Estimates, from a fitted model

# ML-estimated energy gap [eV]; ML-estimated volume per atom V₀ [Å³ per atom]
RhSnV is 0.47 17.85
CsTmSi4O10 is 7.19 15.04
Sn$_{0.3}$MgSi$_{0.7}$Cu$_{2}$Se$_{4}$ (space group Pmn2$_{1}$, No. 31) is 1.90 22.5
BiInLa$_{4}$O$_{9}$ (space group P4$_{1}$2$_{1}$2, No. 92) is 3.41 16.30
Rb$_{0.9}$Cs$_{0.1}$Cl is 8.17 36.4
WSe$_{1.9}$S$_{0.1}$ (space group P6$_{3}$/mmc, No. 194) is 1.63 20.1
In0.0564Al0.48Ga1.46Ir0.0036O3 is 5.10 10.28
Ba$_{3}$Li$_{2}$S$_{4}$ is 3.55 26.0
Sn0.1Ge0.9S is 1.51 21.6
O$_{4}$Se$_{3}$Sn$_{4}$ is 1.60 19.17
In$_{0.95}$Ni$_{0.05}$BiO$_{4}$ is 1.99 13.01
RbScSe$_{2}$ is 2.40 27.2
K$_{0.3}$Tl$_{0.7}$Te is 0.60 34.5
F$_{10}$Pd$_{3}$Tl$_{4}$ (space group I-42d, No. 122) is 2.24 17.37
Ho1.8Tm0.2Te5O13 is 3.67 15.03
CsGaSe$_{3}$Zn is 2.80 29.8
Cd2Si2Sb3As is 0.99 27.7
Ag$_{3}$F$_{13}$O$_{11}$Rb$_{3}$Yb is 1.93 16.06
Ag$_{2}$In$_{2}$S$_{3}$Se is 1.76 24.8
Mg$_{3}$Mn$_{3}$P$_{8}$Si$_{3}$ is 1.15 17.71
Br$_{2}$Pt is 1.87 27.1
Ag3SH0.1I0.9 is 1.09 22.9
GeSi$_{0.15}$C$_{0.85}$ is 2.22 13.02
Mg$_{1.2}$Ni$_{0.8}$SnO$_{4}$ is 3.43 10.98
EuGa$_{2}$OS$_{3}$ is 2.51 20.9
Ag$_{3}$In$_{4}$Li$_{2}$Se$_{9}$Tl is 1.43 26.2
B$_{5}$H$_{6}$O$_{15}$Rb$_{3}$Zn$_{3}$ is 4.97 12.03
Sc$_{1.5}$Cu$_{0.45}$Se$_{2.55}$ is 1.11 22.7
Cs0.1Rb0.9SnI3 is 1.56 43.2
Pt$_{0.92}$Pd$_{0.08}$Se$_{2}$ is 0.89 20.4
Ag1 Dy3 Ge1 Se7 is 1.86 23.5
In2FeS3.8Se0.2 is 1.39 22.2